Output of a DFT surrogate for real and hypothetical materials.

ML-r2SCAN with HSE06 band edges predicts that a Mg(Sc) center in ScCuSrSe2S (Cmcm, No. 63) (remark: further charges may be stable) has a transition level above valence band (0/-1) of 0.0 eV.
ML-hybrid DFT (HSE06) gives a substitutional vanadium impurity at the magnesium site in ordered Mg0.5Cd0.5Te (R3m, No. 160) (remark: further charges may be stable) a transition level above valence band (0/-1) of 2.4 eV.
ML-hybrid DFT (HSE06) predicts that a F(O) center in lutetium vanadate (I41/a, No. 88) (remark: further charges may be stable) has a transition level above valence band (0/-1) of 3.9 eV.
ML-r2SCAN+rVV10 with HSE06 band edges gives a F(Se) center in Ga2TeSe2 (I41md, No. 109) (remark: further charges may be stable) a transition level above valence band (0/-1) of 1.4 eV.
ML-r2SCAN with HSE06 band edges predicts that a H(i) center in magnesium selenate (Cmcm, No. 63) (remark: further charges may be stable) has a transition level above valence band (0/-1) of 3.5 eV.
ML-hybrid DFT (HSE06) predicts that a Sn(Sb) center in Sc2Ba5Sb6 (Pnma, No. 62) (remark: further charges may be stable) has a transition level above valence band (0/-1) of 0.4 eV.
ML-r2SCAN+rVV10 with HSE06 band edges gives a Ca(Sb) center in KSbTe2 (Fd-3m, No. 227) (remark: further charges may be stable) a transition level above valence band (0/-1) of 0.1 eV.
ML-hybrid DFT (HSE06) predicts that Li on Ca's site in Ca2TiSnSi2O10 (P-1) (remark: further charges may be stable) has a transition level above valence band (0/-1) of 1.1 eV.
ML-DD-RSH-CAM predicts that a V(O) center in Zn2SnO3 (Cc, No. 9) (remark: further charges may be stable) has a transition level above valence band (0/-1) of 2.7 eV.
ML-r2SCAN with HSE06 band edges predicts that Li on Be's site in Be2TeSe (I-42d) (remark: further charges may be stable) has a transition level above valence band (0/-1) of 0.4 eV.
ML-hybrid DFT (HSE06) predicts that a Ge(Sb) center in half-Heusler PtTmSb (remark: further charges may be stable; 4f levels left out) has a transition level above valence band (0/-1) of 0.0 eV.
ML-hybrid DFT (HSE06) gives interstitial S in CsAu2VS4 (Ama2) (remark: further charges may be stable) a transition level above valence band (0/-1) of 1.6 eV.